README: all listed values are machine-learned estimates of what the stated method would give and should not be cited as calculations or measurements. Some random noise has been added.

ML-HSE06 hybrid DFT puts the pair binding energy (positive = bound) for neutral pair from neutral constituents for Fe on Ge's site next to interstitial Mn in diamond-cubic Ge (Fd-3m) at 2.13 eV.
In this work, the binding energy (neutral defects, positive = bound) for the lithium–zinc complex (Li_i–Zn_La) in hexagonal lanthanum oxide at the ML-HSE06 hybrid DFT level is 5.0 eV.
For an overlayer of Ru(0001) on O-terminated PdCoO$_2$(0001) (delafossite type) with 6.3e14 C atoms per square centimetre at the buried interface (remark: this method has passed no lab check, and failed one on pairs that react), the work of adhesion (energy per area to part the interface into relaxed surfaces, leaving the impurity where the energy is lower) at the ML-r2SCAN+rVV10 level of theory is 3.5 J/m².
Our ML-r2SCAN meta-GGA estimate of the relaxed work of separation (cost per unit area of detaching the film, with the impurity on the more favourable face) for Pd(001) bonded to C-terminated WC(0001) (tungsten carbide type) with 1.1e15 C atoms per square centimetre in between (remark: not checked against measurements) is 3.33 J/m².
